1L-MoSe2/Ti(11-20) interface by ML-r²SCAN+rVV10 with HSE06 band edges (remark: this method failed a lab check) → electron barrier 1.02 eV
1L-MoSSe (Se side down)/TiN(110) interface by ML-r²SCAN+rVV10 with HSE06 band edges (remark: this method failed a lab check) → electron barrier 0.46 eV
1L-MoS2/Ru(10-11) interface by ML-r²SCAN+rVV10 with HSE06 band edges (remark: this method failed a lab check) → electron barrier 0.84 eV
1L-GeSe/HfN(100) interface by ML-r²SCAN+rVV10 with HSE06 band edges (remark: this method failed a lab check) → electron barrier 0.42 eV
monolayer GeS on TiSe2 by ML-r²SCAN+rVV10 with HSE06 band edges (remark: this method failed a lab check) → electron barrier 2.06 eV
monolayer α-In2Se3 (octahedral In down) on Os(10-10) by ML-r²SCAN+rVV10 with HSE06 band edges (remark: this method failed a lab check) → electron barrier 0.01 eV
1L-BiOI/1T-TaSe2 interface by ML-r²SCAN+rVV10 with HSE06 band edges (remark: this method failed a lab check) → electron barrier 0.20 eV
1L-h-BN/Ti2CCl2 interface by ML-r²SCAN+rVV10 with HSE06 band edges (remark: this method failed a lab check) → electron barrier 3.68 eV
monolayer α-In2Se3 (octahedral In down) on Mg(0001) by ML-r²SCAN+rVV10 with HSE06 band edges (remark: this method failed a lab check) → electron barrier -0.30 eV
1L-ZrSe2/Os(0001) interface by ML-r²SCAN+rVV10 with HSE06 band edges (remark: this method failed a lab check) → electron barrier 0.39 eV
1L-MoSSe (S side down)/In(001) interface by ML-r²SCAN+rVV10 with HSE06 band edges (remark: this method failed a lab check) → electron barrier 0.26 eV
1L-SnSe2/Sb(01-12) interface by ML-r²SCAN+rVV10 with HSE06 band edges (remark: this method failed a lab check) → electron barrier 0.13 eV